ML estimates for materials that may not exist (not calculations):

ML-DFT (r2SCAN) run on glassy Hf0.66Zr0.24In0.1O0.8N0.77 (remark: a learned potential made the glass) finished: static dielectric constant = 26
ML-DFT (r2SCAN) run on ZnMg3O4 (space group R-3m) finished: estimated bandgap = 4.1 eV
ML-hybrid DFT (HSE06) run on In7AlP8 (space group F-43m), Mn on Al's site (remark: further charges may be stable) finished: trap level Et − Ev (0/−1) = 0.2 eV
ML-PBEsol with spin–orbit coupling run on RhSb (space group P6_3/mmc) finished: electron-phonon resistivity at 300 K = 19 micro-ohm cm